Estimated by a model fitted to DFT

Crystal & Theory & Remark & Result \\
\hline
Fd-3m SrPd2(111) on P63/mmc Pm(0001) & ML-predicted r2SCAN+rVV10 & - & work of interfacial separation 2.1 J/m^2 \\
Pt2Si(100) [I4/mmm] grown on Pd2Si(10-10) [P-62m] & ML-predicted r2SCAN+rVV10 & - & work of interfacial separation 3 J/m^2 \\
ScAl3(111) [Pm-3m] grown on CaCd2As2(0001) [P-3m1] & ML-predicted r2SCAN+rVV10 & this method failed a lab check: work of separation & work of interfacial separation 1.1 J/m^2 \\
PtCoO2(0001) [R-3m] grown on LaPt2(111) [Fd-3m] & ML-predicted r2SCAN+rVV10 & - & work of interfacial separation 4.8 J/m^2 \\
ZrPtGe(101) [Pnma] grown on MoO2(100) [P4_2/mnm] & ML-predicted r2SCAN+rVV10 & - & work of interfacial separation 2.3 J/m^2 \\
P6/mmm ZrB2(0001) on Pm-3m TiIr3(111) & ML-predicted r2SCAN+rVV10 & - & work of interfacial separation 6 J/m^2 \\
NiAl(110) on SrMoO4(001) (scheelite structure) & ML-predicted r2SCAN+rVV10 & this method failed a lab check: a work of adhesion's change between two substrates & work of separation (WoS) 0.6 J/m^2 \\
Hf5Ge3(10-11) [P6_3/mcm] grown on Zr5Al3C(10-11) [P6_3/mcm] & ML-predicted r2SCAN+rVV10 & - & work of interfacial separation 4.1 J/m^2 \\
Co2MnAl(111) [Fm-3m] grown on Pt2Si(112) [I4/mmm] & ML-predicted r2SCAN+rVV10 & - & work of interfacial separation 3.9 J/m^2 \\
ZrIr3(100) [Pm-3m] grown on MoS2(0001) [P6_3/mmc] & ML-predicted r2SCAN+rVV10 & this method failed a lab check: work of separation & work of interfacial separation 2 J/m^2 \\
YbSi2(10-11) [P6/mmm] grown on Mo2GaC(0001) [P6_3/mmc] & ML-predicted r2SCAN+rVV10 & - & work of interfacial separation 3.9 J/m^2 \\
CaMg2N2(0001) [P-3m1] grown on MgGeAs2(100) [I-42d] & ML-predicted r2SCAN+rVV10 & - & work of interfacial separation 1 J/m^2 \\
Rh(111) [Fm-3m] grown on NdTe(100) [Fm-3m] & ML-predicted r2SCAN+rVV10 & - & work of interfacial separation 2.7 J/m^2 \\
HfZrO4(001) [P2_1] [ferroelectric hafnia (100)] grown on SiO2(001) [P4_12_12] & ML-predicted r2SCAN+rVV10 & - & work of interfacial separation 3.2 J/m^2 \\
Cr2AlC(10-10) [P6_3/mmc] grown on GaAs(110) [F-43m] & ML-predicted r2SCAN+rVV10 & this method failed a lab check: work of separation & work of interfacial separation 1.1 J/m^2 \\
CaMoO4(001) [I4_1/a] grown on NaMgF3(101) [Pnma] & ML-predicted r2SCAN+rVV10 & - & work of interfacial separation 1.2 J/m^2 \\
BaTiO3(100) [P4mm] grown on YScO3(001) [Pnma] & ML-predicted r2SCAN+rVV10 & - & work of interfacial separation 1.6 J/m^2 \\
P-62m Pd2Si(0001) on Pm-3m ZrIr3(111) & ML-predicted r2SCAN+rVV10 & - & work of interfacial separation 3.8 J/m^2 \\
YSe(100) [Fm-3m] grown on Ti2C(100) [Fd-3m] & ML-predicted r2SCAN+rVV10 & - & work of interfacial separation 1.6 J/m^2 \\
TbTe(100) [Fm-3m] grown on NaCl(100) [Fm-3m] & ML-predicted r2SCAN+rVV10 & this method failed a lab check: work of separation & work of interfacial separation 0.2 J/m^2 \\
Cu3Au(111) on Mg-ended MgB2(0001) (aluminium diboride structure) & ML-predicted r2SCAN+rVV10 & this method has passed no lab check, and failed one on pairs that react & work of separation (WoS) 2.8 J/m^2 \\
InGaAs2(100) [P-4m2] [zincblende (110)] grown on CuGaS2(101) [I-42d] & ML-predicted r2SCAN+rVV10 & - & work of interfacial separation 0.8 J/m^2 \\
P63/m Nb3Se4(10-10) on F-43m ScNiSb(110) & ML-predicted r2SCAN+rVV10 & this method failed a lab check: work of separation & work of interfacial separation 1.3 J/m^2 \\
W(110) on Sn-ended CaSnO3(010) (orthorhombic perovskite structure) & ML-predicted r2SCAN+rVV10 & this method failed a lab check: a work of adhesion's change between two substrates & work of separation (WoS) 3.2 J/m^2 \\